Properties predicted by machine learning for real and hypothetical materials:

[ML-rev-vdW-DF2] Ti3S (space group Cc): formation energy per atom = -0.89 eV/atom
[ML-r²SCAN with hybrid band edges] amorphous Sc0.6Mg0.4O1.3 on monolayer WSe2 (remark: a learned potential made the glass; this method failed a lab check): conduction band offset (CBO, barrier for electrons) = 2.42 eV
[an ML model of a learned potential] melt-quenched amorphous La26.8Al9.4Si3.1O60.6: density = 5.29 g cm⁻³
[ML-r²SCAN+rVV10 with HSE06 band edges] In(101) on a rutile-type GeO2(100) substrate: E_c − E_F at the interface = -0.34 eV